amorphous Si59Al21Ca20 oxide / ML-r2SCAN with HSE06's shift (remark: a learned potential made the glass; this method failed a lab check) / refractive index at 633 nm 1.559
CuPd(110)/Ta-terminated ε-Fe2N-type Ta<sub>2</sub>N(10−11) stack / ML-r2SCAN+rVV10 (remark: this method failed a lab check) / contact angle 1 degrees
monoclinic Ba<sub>2</sub>CaSe<sub>6</sub>U [P2<sub>1</sub>/c, no. 14] / ML-r2SCAN+rVV10 / estimated least direct gap with spin-orbit coupling 0.75 eV
triclinic FeHNa<sub>3</sub>O<sub>8</sub>P<sub>2</sub> [P-1, no. 2] / ML-r2SCAN+U shifted to the HSE06 gap / birefringence at 589 nm 0.0231
AuBeN [Cmmm] / ML-DFT-PBEsol / volume 11.8 Å³/atom
orthorhombic AsLa<sub>2</sub>O<sub>7</sub>Sc [Cmcm, no. 63] / ML-r2SCAN with spin–orbit coupling / valence spin splitting 0.00 meV
Ir(111)/zircon-type YPO<sub>4</sub>(100) stack / ML-r2SCAN+rVV10 (remark: this method failed a lab check) / work of adhesion (at most twice the metal's surface energy) 0.85 J/m²
monoclinic PbRb<sub>2</sub>S<sub>6</sub>Th<sub>2</sub> [C2/m, no. 12], T = 300 K / ML-r2SCAN+rVV10 / median speed (heat carriers) 1.69 km/s
CsNa7Fe4I16 [P-3m1] / ML-r2SCAN+U+rVV10 / hole mass (along c) 8.2 m_e
tetragonal Al<sub>4</sub>Fe<sub>3</sub>GaY<sub>2</sub> [P-4m2, no. 115] / ML-DFT-r2SCAN / daylight through a 10 nm film 27.6 %
orthorhombic AlIrO<sub>4</sub> [Cmmm, no. 65] / ML-DFT-r2SCAN / hydrostatic bulk modulus 241 GPa
rhombohedral BaCoNbO<sub>6</sub>Pb [R3m, no. 160] / ML-r2SCAN+U / distance to the next valence band of its spin 0.005 eV
orthorhombic CdEu<sub>2</sub>P<sub>2</sub> [Cmc2<sub>1</sub>, no. 36] / ML-DFT-r2SCAN / log moment slope with log volume 0.00
triclinic CaH<sub>12</sub>N<sub>4</sub>O<sub>9</sub>Se<sub>2</sub>Sn<sub>6</sub> [P-1, no. 2] / ML-r2SCAN+rVV10 / elastic constant (C66) 15.8 GPa
chalcopyrite MgGeP<sub>2</sub>(001) grown on tetragonal Ca<sub>3</sub>BN<sub>3</sub>(110) / ML-r2SCAN+rVV10 / interface dipole 2.70 eV
rhombohedral Ca<sub>3</sub>Se<sub>2</sub> [R-3m, no. 166] / ML-r2SCAN+rVV10 / Young's modulus 48.9 GPa
Al2GaP3Se6S3 [C2/c] / ML-r2SCAN+rVV10 / bulk over shear modulus 1.79
cubic AlCoFePt [F-43m, no. 216] / ML-DFT-r2SCAN / log moment slope with log volume 0.32
cubic Cd<sub>2</sub>O<sub>8</sub>Zr<sub>3</sub> [P4<sub>3</sub>32, no. 212] / ML-DFT-r2SCAN / highest longitudinal phonon frequency at gamma 694 cm-1
orthorhombic Al<sub>5</sub>GePdSr [Imm2, no. 44] / ML-DFT-r2SCAN / interband ε2 (1 eV) 27.5
Hf2Ga2Rh [Immm] / ML-DFT-r2SCAN / estimated band gap with spin-orbit coupling 0.00 eV
tetragonal Al<sub>2</sub>CoPdSr [P4/nmm, no. 129] / ML-DFT-r2SCAN / least unscreened plasma energy over polarisations 2.43 eV
Mg6CaCoO8 [P4/mmm] / ML-r2SCAN+U / hole mass (along c) 3.4 m_e
HfIr3Fe2 [P4/mmm] / ML-DFT-r2SCAN / interband ε2 (0.75 eV) 37.5